Surrogate-model predictions

When the TaN(11−20) (ε-TaN structure)/Rh(111) interface is calculated with ML-r2SCAN+rVV10 (remark: this method has passed no lab check, and failed one on pairs that react), the interface separation energy is 3 J m⁻². When the Li2CO3(001) (zabuyelite type)/Pt(111) interface is calculated with ML-r2SCAN+rVV10 (remark: this method failed a lab check: a work of adhesion's change between two substrates), the interface separation energy is 0.6 J m⁻². We ran ML-r2SCAN+rVV10 on cubic Cu3Au(110) deposited on tetragonal MoSi2(101) and found that its work of separation per unit area is 3.1 J m⁻². We ran ML-r2SCAN+rVV10 on Cmce LaOS(110) on Cmcm CaSO4(100) and found that its work of separation per unit area is 0.8 J m⁻². We ran ML-r2SCAN+rVV10 on WC-type ZrTe(10-10) deposited on tetragonal ZnGa2Se4(100) (remark: this method failed a lab check: work of separation) and found that its work of separation per unit area is 0.2 J m⁻². When hexagonal NbN(10-10) deposited on cubic CoSi2(111) is calculated with ML-r2SCAN+rVV10, the work of separation per unit area is 1.9 J m⁻². We ran ML-r2SCAN+rVV10 on monoclinic Ni5Ge3(110) deposited on cubic ScS(100) and found that its work of separation per unit area is 1.8 J m⁻². We ran ML-r2SCAN+rVV10 on rock-salt NdTe(100) deposited on orthorhombic Co2Si(001) and found that its work of separation per unit area is 2.1 J m⁻². We ran ML-r2SCAN+rVV10 on tetragonal Zr2Ni(211) deposited on TaN(10-10) [P-6m2] and found that its work of separation per unit area is 3.8 J m⁻². When cubic SrO(100) deposited on orthorhombic MgSiN2(010) is calculated with ML-r2SCAN+rVV10, the work of separation per unit area is 2.1 J m⁻². When cubic CoAl(110) deposited on C15 YPt2(111) is calculated with ML-r2SCAN+rVV10, the work of separation per unit area is 3.4 J m⁻². When fcc Al(111) deposited on rhombohedral Al2O3(11-23) is calculated with ML-r2SCAN+rVV10 (remark: this method failed a lab check: work of separation), the work of separation per unit area is 1.5 J m⁻². We ran ML-r2SCAN+rVV10 on tetragonal Ni2B(211) deposited on tetragonal Co2B(101) and found that its work of separation per unit area is 4.5 J m⁻². We ran ML-r2SCAN+rVV10 on B2 ErMg(100) deposited on hexagonal NdGa2(0001) and found that its work of separation per unit area is 2.7 J m⁻². We ran ML-r2SCAN+rVV10 on orthorhombic TiGe2(010) deposited on kagome CoSn(0001) and found that its work of separation per unit area is 3.6 J m⁻². When marcasite-type NiSb2(110) deposited on hexagonal MoS2(0001) is calculated with ML-r2SCAN+rVV10 (remark: this method failed a lab check: work of separation), the work of separation per unit area is 0.5 J m⁻². We ran ML-r2SCAN+rVV10 on cubic HoTl(111) deposited on rhombohedral AlF3(0001) (remark: this method failed a lab check: work of separation) and found that its work of separation per unit area is 1.6 J m⁻². When I4/mcm Ta2Ni(110) on P6/mmm SrAg5(0001) is calculated with ML-r2SCAN+rVV10, the work of separation per unit area is 2.9 J m⁻². We ran ML-r2SCAN+rVV10 on orthorhombic SrBi2Ta2O9(100) deposited on orthorhombic Pb2OClF(010) and found that its work of separation per unit area is 0.8 J m⁻². We ran ML-r2SCAN+rVV10 on hexagonal WC(10-10) deposited on rhombohedral InSe(0001) (remark: this method failed a lab check: work of separation) and found that its work of separation per unit area is 0.3 J m⁻². We ran ML-r2SCAN+rVV10 on CsCl-type PrCd(100) deposited on tetragonal CuGaSe2(101) (remark: this method failed a lab check: work of separation) and found that its work of separation per unit area is 2.4 J m⁻². When Pm-3m YZn(100) on R-3m Sb(01-15) is calculated with ML-r2SCAN+rVV10, the work of separation per unit area is 2.3 J m⁻². We ran ML-r2SCAN+rVV10 on Fm-3m TiC(100) on P21/c NdSe2(100) (remark: this method failed a lab check: work of separation) and found that its work of separation per unit area is 0.8 J m⁻². We ran ML-r2SCAN+rVV10 on hexagonal Ti(10-11) deposited on trigonal Ni2In3(10-10) and found that its work of separation per unit area is 3.9 J m⁻².